Surrogate-model predictions

Within surrogate r2SCAN+rVV10, the hexagonal GaN(11-20)/olivine-type Ca2GeO4(100) interface is found to have a work of separation (WoS) of 1.21 J m⁻². Within surrogate r2SCAN+rVV10, the rhombohedral SrCN2(01-12)/orthorhombic MoO3(100) interface is found to have a work of separation (WoS) of 0.53 J m⁻². Pm-3m LaPd3(100) on Pnnm NiSb2(010) was studied in surrogate r2SCAN+rVV10, where its work of separation (WoS) equals 2.5 J m⁻². Within surrogate r2SCAN+rVV10, Fd-3m Ti2C(100) on Fm-3m CaTe(100) (remark: this method failed a lab check: work of separation) is found to have a work of separation (WoS) of 0.99 J m⁻². the C15 HfMo2(100)/antifluorite Mg2Si(111) interface was studied in surrogate r2SCAN+rVV10 (remark: this method failed a lab check: work of separation), where its work of separation (WoS) equals 2.93 J m⁻². the cubic TiN(100)/cubic ScPt3(110) interface was studied in surrogate r2SCAN+rVV10, where its work of separation (WoS) equals 2.56 J m⁻². Fd-3m PrPt2(110) on P-421c Pd4S(100) was studied in surrogate r2SCAN+rVV10, where its work of separation (WoS) equals 3.27 J m⁻². the hexagonal Sr(10-11)/cubic LaPb3(110) interface was studied in surrogate r2SCAN+rVV10, where its work of separation (WoS) equals 1.52 J m⁻². the hexagonal V2AlC(10-10)/hexagonal InGaO3(0001) interface was studied in surrogate r2SCAN+rVV10 (remark: this method failed a lab check: work of separation), where its work of separation (WoS) equals 1.69 J m⁻². the η′-Cu6Sn5(001)/cubic SrPd2(100) interface was studied in surrogate r2SCAN+rVV10, where its work of separation (WoS) equals 2.3 J m⁻². Within surrogate r2SCAN+rVV10, the trigonal Sc2C(0001)/cubic CoCr2O4(111) interface (remark: this method failed a lab check: work of separation) is found to have a work of separation (WoS) of 3.23 J m⁻². the monoclinic Ti8Se3(001)/fcc Al(100) interface was studied in surrogate r2SCAN+rVV10, where its work of separation (WoS) equals 2.62 J m⁻². the orthorhombic Ru5Si3(110)/orthorhombic NiSi(001) interface was studied in surrogate r2SCAN+rVV10, where its work of separation (WoS) equals 4.2 J m⁻². Within surrogate r2SCAN+rVV10, Pm-3m NbO(100) on Fd-3m LiZn(100) is found to have a work of separation (WoS) of 3.24 J m⁻². Within surrogate r2SCAN+rVV10, C2/m Nb6C5(11-1) on R-3c LaAlO3(0001) (remark: this method failed a lab check: work of separation) is found to have a work of separation (WoS) of 1.63 J m⁻². Within surrogate r2SCAN+rVV10, TiN(001)/MgTiO3(0001) (remark: this method failed a lab check: a work of adhesion's change between two substrates) is found to have an interfacial cleavage energy of 0.93 J m⁻². Fm-3m Al(100) on P4/mmm CuAu(001) was studied in surrogate r2SCAN+rVV10, where its work of separation (WoS) equals 3.75 J m⁻². Within surrogate r2SCAN+rVV10, Li(110)/MoB(110) (remark: this method has passed no lab check, and failed one on pairs that react) is found to have an interfacial cleavage energy of 2.44 J m⁻². Within surrogate r2SCAN+rVV10, the CsCl-type YbPd(110)/orthorhombic CaBr2(110) interface (remark: this method failed a lab check: work of separation) is found to have a work of separation (WoS) of 0.68 J m⁻². Within surrogate r2SCAN+rVV10, the PbFCl-type CaHBr(001)/cubic InP(100) interface is found to have a work of separation (WoS) of 0.19 J m⁻². Within surrogate r2SCAN+rVV10, the orthorhombic AlTaO4(010)/orthorhombic CsCuO(110) interface is found to have a work of separation (WoS) of 0.48 J m⁻². the hexagonal Nd(0001)/δ-Ni2Si(001) interface was studied in surrogate r2SCAN+rVV10, where its work of separation (WoS) equals 3.46 J m⁻². the monoclinic Ta2Te3(20-1)/orthorhombic Zr3AlN(021) interface was studied in surrogate r2SCAN+rVV10, where its work of separation (WoS) equals 1.59 J m⁻². the cubic CuI(110)/hexagonal K3Bi(0001) interface was studied in surrogate r2SCAN+rVV10, where its work of separation (WoS) equals 0.39 J m⁻². Within surrogate r2SCAN+rVV10, the C15 HfMo2(100)/cubic MnSe(100) interface (remark: this method failed a lab check: work of separation) is found to have a work of separation (WoS) of 2.78 J m⁻². Within surrogate r2SCAN+rVV10, the β-ZrMo2O8(20-1)/tetragonal MgF2(110) interface is found to have a work of separation (WoS) of 1.12 J m⁻². the cubic MgAg(110)/cubic TaIr3(100) interface was studied in surrogate r2SCAN+rVV10, where its work of separation (WoS) equals 3.6 J m⁻². Pt(111)/Sc-terminated ScB2(0001) was studied in surrogate r2SCAN+rVV10 (remark: this method has passed no lab check, and failed one on pairs that react), where its interfacial cleavage energy equals 5.51 J m⁻². the trigonal TiSe2(0001)/trigonal Sb2Te(0001) interface was studied in surrogate r2SCAN+rVV10, where its work of separation (WoS) equals 0.33 J m⁻². Within surrogate r2SCAN+rVV10, the CaCu5-type YCo5(0001)/cubic Rb2O(111) interface (remark: this method failed a lab check: work of separation) is found to have a work of separation (WoS) of 0.67 J m⁻². Pm-3m ZrRh3(111) on I4/mcm CoSn2(100) was studied in surrogate r2SCAN+rVV10, where its work of separation (WoS) equals 2.78 J m⁻². the FeB-type ZrGe(001)/orthorhombic ZrTe5(010) interface was studied in surrogate r2SCAN+rVV10, where its work of separation (WoS) equals 1.04 J m⁻².